largely disordered LuTi on amorphous Al2O3 by ML-r2SCAN (remark: a learned potential made the glass; this method failed a lab check) => effective work function of the metal on the dielectric 3.3 eV
interface between CoZn and SiO$_2$ by ML-r2SCAN (remark: a learned potential made the glass; this method failed a lab check) => effective work function of the metal on the dielectric 3.9 eV
Al3Cu on amorphous HfO2 with 4.5 O/nm² between them by ML-r2SCAN (remark: a learned potential made the glass; this method failed a lab check) => effective work function of the metal on the dielectric 3.5 eV
interface between MnSi$_3$ and HfO$_2$ by ML-r2SCAN (remark: a learned potential made the glass; this method failed a lab check) => effective work function of the metal on the dielectric 3.8 eV
ZnCo on amorphous ZrO2 by ML-r2SCAN (remark: a learned potential made the glass; this method failed a lab check) => effective work function of the metal on the dielectric 3.9 eV
interface between LuPb and Al$_2$O$_3$ by ML-r2SCAN (remark: a learned potential made the glass; this method failed a lab check) => effective work function of the metal on the dielectric 3.4 eV
interface between largely disordered Cd$_3$Sb and ZrO$_2$, with 7 O/nm² at the interface by ML-r2SCAN (remark: a learned potential made the glass; this method failed a lab check) => effective work function of the metal on the dielectric 4.9 eV
interface between Ru$_3$Sb and SiO$_2$ by ML-r2SCAN (remark: a learned potential made the glass; this method failed a lab check) => effective work function of the metal on the dielectric 4.5 eV
Ca3Tl on amorphous Al2O3 by ML-r2SCAN (remark: a learned potential made the glass; this method failed a lab check) => effective work function of the metal on the dielectric 3.2 eV
interface between crystalline Cu$_3$Pd and ZrO$_2$ by ML-r2SCAN (remark: a learned potential made the glass; this method failed a lab check) => effective work function of the metal on the dielectric 4.5 eV
W3N on amorphous HfSiO4 by ML-r2SCAN (remark: a learned potential made the glass; this method failed a lab check) => effective work function of the metal on the dielectric 4.3 eV
interface between crystalline V$_3$TaN$_4$ and ZrO$_2$, with 4.5 O/nm² at the interface by ML-r2SCAN (remark: a learned potential made the glass; this method failed a lab check) => effective work function of the metal on the dielectric 4.9 eV
interface between WSi$_3$ and SiO$_2$ by ML-r2SCAN (remark: a learned potential made the glass; this method failed a lab check) => effective work function of the metal on the dielectric 4.4 eV
interface between Ta$_3$Pt and HfO$_2$ by ML-r2SCAN (remark: a learned potential made the glass; this method failed a lab check) => effective work function of the metal on the dielectric 3.8 eV
crystalline Re on amorphous HfO2 with 7 O/nm² between them by ML-r2SCAN (remark: a learned potential made the glass; this method failed a lab check) => effective work function of the metal on the dielectric 4.9 eV
Al3Pb on amorphous SiO2 by ML-r2SCAN (remark: a learned potential made the glass; this method failed a lab check) => effective work function of the metal on the dielectric 3.9 eV
crystalline Sc3Al on amorphous HfO2 with 7 O/nm² between them by ML-r2SCAN (remark: a learned potential made the glass; this method failed a lab check) => effective work function of the metal on the dielectric 3.4 eV
interface between crystalline Hf$_3$IrN$_4$ and HfO$_2$ by ML-r2SCAN (remark: a learned potential made the glass; this method failed a lab check) => effective work function of the metal on the dielectric 4.3 eV
crystalline La3Au on amorphous HfSiO4 by ML-r2SCAN (remark: a learned potential made the glass; this method failed a lab check) => effective work function of the metal on the dielectric 3.7 eV
interface between Sn$_3$Hf and HfO$_2$ by ML-r2SCAN (remark: a learned potential made the glass; this method failed a lab check) => effective work function of the metal on the dielectric 4.0 eV
interface between crystalline Zr$_3$TaN$_4$ and Al$_2$O$_3$ by ML-r2SCAN (remark: a learned potential made the glass; this method failed a lab check) => effective work function of the metal on the dielectric 4.9 eV
interface between CoMg and HfO$_2$ by ML-r2SCAN (remark: a learned potential made the glass; this method failed a lab check) => effective work function of the metal on the dielectric 3.3 eV
interface between crystalline AgIr and HfSiO$_4$, with 7 O/nm² at the interface by ML-r2SCAN (remark: a learned potential made the glass; this method failed a lab check) => effective work function of the metal on the dielectric 6.2 eV
interface between Mo$_3$Ba and HfO$_2$, with 4.5 O/nm² at the interface by ML-r2SCAN (remark: a learned potential made the glass; this method failed a lab check) => effective work function of the metal on the dielectric 3.3 eV